# Properties predicted by machine learning for materials that may not exist

With ML-r2SCAN meta-GGA, we obtain for the Fe_Co–Co_Fe double antisite in BeCo2Fe (space group Cmcm) (charge: 0) an energy required to interchange two atoms on nearby lattice sites of 0.13 eV. With an ML model of a dielectric-dependent hybrid+SOC, we obtain for the Sr0.5Ca0.5Zr0.75Hf0.25O3–KTaO3 heterointerface, strained to LaScO3 (001) (remark: this method failed a lab check) a valence-band offset (Sr0.5Ca0.5Zr0.75Hf0.25O3 minus KTaO3) of -0.44 eV. With ML-r2SCAN+rVV10, we obtain for Pnma Co2Si(100) on Pnma NdRhO3(011) (remark: this method failed a lab check) a work of separation per unit area of 3.38 J m-2. Calculations on ScTiBN (space group R3m) with ML-r2SCAN meta-GGA yield a plasma frequency of 3.99 eV. With ML-HSE06 hybrid DFT, we obtain for Sn2MgBr6 (space group C2/m) an estimated band gap E_g of 3.23 eV. With an ML model of a dielectric-dependent hybrid+SOC, we obtain for KTa0.75Nb0.25O3/KNbO3 on BaSnO3(001) (remark: this method failed a lab check) a valence-band offset (KTa0.75Nb0.25O3 minus KNbO3) of -0.12 eV. Calculations on Ca3MgO (space group Pm-3m) with ML-r2SCAN+rVV10 yield an estimated band gap E_g of 0.00 eV. With ML-r2SCAN+rVV10, we obtain for CdSb2Se4 (space group C2/m) an effective mass of holes of 0.60 m_e. Calculations on Ta in Ni at 600 K with ML-r2SCAN meta-GGA yield a ΔG_seg (bulk → GB) of -0.51 eV. Calculations on tetragonal TiAl(101) on top of hexagonal WSe2(0001) with ML-r2SCAN+rVV10 (remark: this method failed a lab check) yield a work of separation per unit area of 0.73 J m-2. Calculations on NiPuBa2O6 (space group I4/mmm) with ML-r2SCAN+U and HSE06 yield a static k value of 18.3. Calculations on the (101) surface of ZrPd5Ga2 (space group I4/mmm) with ML-r2SCAN meta-GGA yield a surface energy per unit area of 1.54 J m-2. Calculations on a V_Rh[0] center in Ga4RhCo2 (space group I4/mmm) (Rh-rich growth conditions) with ML-r2SCAN meta-GGA yield a formation enthalpy of 1.63 eV. With ML-HSE06+SOC, we obtain for the GaAs–In0.1875Ga0.8125As0.75Sb0.25 heterointerface, strained to InP (110) (remark: this method failed a lab check) a valence-band offset (GaAs minus In0.1875Ga0.8125As0.75Sb0.25) of -0.13 eV. With ML-r2SCAN+rVV10, we obtain for C13H20ClN3O2 (space group P312) a shear modulus G of 5.0 GPa. With ML-r2SCAN+U, we obtain for CoCsF6 (space group P-1) an effective mass of holes of 12.6 m_e. Calculations on amorphous Hf–Mg–O–N (35.4 at.% Hf, 5.8 at.% Mg, 23.5 at.% O and 35.3 at.% N) with ML-r2SCAN meta-GGA (remark: a learned potential made the glass) yield a low-frequency dielectric constant of 24.2. Calculations on V3Hg2Tl3O14 (space group P-1) with ML-r2SCAN meta-GGA yield an enthalpy of formation of -1.55 eV atom⁻¹. Calculations on the β-AlGaO3–β-Ga0.5Al1.5O3 heterointerface, strained to β-Al0.25In0.25Ga1.5O3 (001) with an ML model of a dielectric-dependent hybrid+SOC (remark: this method failed a lab check) yield a valence-band offset (β-AlGaO3 minus β-Al1.5Ga0.5O3) of 0.19 eV. Calculations on amorphous GeAsSbTe (atomic ratio Ge:As:Sb:Te = 22:22:35:21) with ML-r2SCAN with HSE06's shift (remark: a learned potential made the glass; this method failed a lab check) yield an estimated Tauc gap energy E_T of 0.30 eV. Calculations on the In0.1875Al0.125Ga0.6875As0.8125P0.1875–MgS heterointerface, strained to InP (001) with ML-HSE06+SOC (remark: this method failed a lab check) yield a valence-band offset (In0.1875Al0.125Ga0.6875As0.8125P0.1875 minus MgS) of 2.29 eV. Calculations on amorphous Zr18.3Ba14.5Hf5.3O61.8 with ML-r2SCAN meta-GGA (remark: a learned potential made the glass) yield a low-frequency dielectric constant of 17.8. With ML-r2SCAN+rVV10, we obtain for SrSb2F12 (space group P-1) a shear modulus G of 16.6 GPa. Calculations on the Ge_Sc–Sc_Ge double antisite in Sc6Ge (space group C2/m) (charge: 0) with ML-r2SCAN meta-GGA yield an energy required to interchange two atoms on nearby lattice sites of 1.97 eV. With ML-r2SCAN meta-GGA, we obtain for GaInZnSe4(100) (space group I-4) an IP of 6.07 eV. With ML-r2SCAN+U and HSE06, we obtain for TiCoF6 (space group P-1) a clamped-ion dielectric permittivity ε(∞) of 2.46. Calculations on Al16Li7Na8KTe32 (space group P43212) with ML-r2SCAN meta-GGA yield an ion-clamped dielectric constant (r²SCAN) of 5.66. Calculations on Fr2RbSbF6 (space group F-43c) with ML-r2SCAN+rVV10 yield an effective mass of holes of 6.4 m_e. With ML-r2SCAN+U, we obtain for Nb4In5O12 (space group F-43m) an enthalpy of formation of -2.17 eV atom⁻¹. Calculations on a CuAu(101)/SrO-ended SrTiO3(001) stack with ML-r2SCAN+rVV10 (remark: this method failed a lab check) yield an interface separation energy of 0.82 J m-2. Calculations on a Sc(0001)/ZnAl2O4(001) stack with ML-r2SCAN+rVV10 with HSE06 band edges yield an n-SBH of 1.33 eV. Calculations on the Ga0.1875In0.8125As–Al0.625Ga0.375As0.375Sb0.625 heterointerface, strained to InP (001) with ML-HSE06+SOC (remark: this method failed a lab check) yield a conduction-band offset (Al0.625Ga0.375As0.375Sb0.625 minus In0.8125Ga0.1875As) of 1.17 eV.